A fitted model's guesses for known or invented materials (not simulated directly).

tetragonal Au2GeSr5 (I4/mcm, #140) by ML-r2SCAN => imaginary part of the interband dielectric function at 1.5 eV 15.3
tetragonal PRuSc2Si (P4/mmm, #123) by ML-r2SCAN => imaginary part of the interband dielectric function at 1.5 eV 18.1
hexagonal La3Si5 (P-62m, #189) by ML-r2SCAN => imaginary part of the interband dielectric function at 1.5 eV 24.5
monoclinic Co16CuHf3 (Pm, #6) by ML-r2SCAN => imaginary part of the interband dielectric function at 1.5 eV 33.8
tetragonal AsNi2Si (P4/mmm, #123) by ML-r2SCAN => imaginary part of the interband dielectric function at 1.5 eV 28.0
hexagonal AlBiK (P6_3/mmc, #194) by ML-r2SCAN => imaginary part of the interband dielectric function at 1.5 eV 6.4
Li2Fe (Cmcm) by ML-r2SCAN => imaginary part of the interband dielectric function at 1.5 eV 19.0
tetragonal Ir4Pt (I4/m, #87) by ML-r2SCAN => imaginary part of the interband dielectric function at 1.5 eV 42.8
LaSnSb (Cmcm) by ML-r²SCAN+rVV10 => imaginary part of the interband dielectric function at 1.5 eV 17.4
tetragonal Ni2SbV (P4/mmm, #123) by ML-r2SCAN => imaginary part of the interband dielectric function at 1.5 eV 26.9
trigonal AuBa2Rh4Zr3 (P3m1, #156) by ML-r2SCAN => imaginary part of the interband dielectric function at 1.5 eV 18.3
tetragonal Au3InZn2 (P4/mmm, #123) by ML-r2SCAN => imaginary part of the interband dielectric function at 1.5 eV 28.4
hexagonal B3Ca3IrPt2 (P-62m, #189) by ML-r2SCAN => imaginary part of the interband dielectric function at 1.5 eV 15.6
tetragonal MnPd15WZn3 (I-4m2, #119) by ML-r2SCAN => imaginary part of the interband dielectric function at 1.5 eV 37.5
orthorhombic CaCu6Mg2 (Immm, #71) by ML-r2SCAN => imaginary part of the interband dielectric function at 1.5 eV 16.0
Ti2NiZn3 (P6/mmm) by ML-r2SCAN => imaginary part of the interband dielectric function at 1.5 eV 28.4
rhombohedral In2RuTiZn4 (R-3m, #166) by ML-r2SCAN => imaginary part of the interband dielectric function at 1.5 eV 25.2
monoclinic Au6SbV2 (C2/m, #12) by ML-r2SCAN => imaginary part of the interband dielectric function at 1.5 eV 31.0
tetragonal AlMn2Ta (P4/mmm, #123) by ML-r2SCAN => imaginary part of the interband dielectric function at 1.5 eV 22.3
monoclinic Al14Ca13Ra4Y2 (C2/m, #12) by ML-r²SCAN+rVV10 => imaginary part of the interband dielectric function at 1.5 eV 21.9
Sr10YGa2Au2 (P-6m2) by ML-r2SCAN => imaginary part of the interband dielectric function at 1.5 eV 17.7
orthorhombic IrPt2Te4 (Imma, #74) by ML-r2SCAN => imaginary part of the interband dielectric function at 1.5 eV 19.0
tetragonal Si4Sn5Zn (P4/mmm, #123) by ML-r2SCAN => imaginary part of the interband dielectric function at 1.5 eV 29.5
hexagonal FSmZn (P6_3/mmc, #194) by ML-r2SCAN => imaginary part of the interband dielectric function at 1.5 eV 13.8
monoclinic Cr10Cu8Ga3Ni4Ta5 (C2/m, #12) by ML-r2SCAN => imaginary part of the interband dielectric function at 1.5 eV 34.8
SrMn3Si2 (P63/mmc) by ML-r2SCAN => imaginary part of the interband dielectric function at 1.5 eV 13.4
orthorhombic H2Pd5Zn4 (Fmmm, #69) by ML-r2SCAN => imaginary part of the interband dielectric function at 1.5 eV 17.1
monoclinic CuGaHPt (C2/m, #12) by ML-r2SCAN => imaginary part of the interband dielectric function at 1.5 eV 15.0
orthorhombic AgBaYZn (Amm2, #38) by ML-r2SCAN => imaginary part of the interband dielectric function at 1.5 eV 17.1
MnCu2In2 (Pmmn) by ML-r2SCAN => imaginary part of the interband dielectric function at 1.5 eV 27.1
orthorhombic NSnTeTi4 (Cmcm, #63) by ML-r2SCAN => imaginary part of the interband dielectric function at 1.5 eV 22.1
orthorhombic As9Ba7Ga4 (Pmmn, #59) by ML-r²SCAN+rVV10 => imaginary part of the interband dielectric function at 1.5 eV 3.01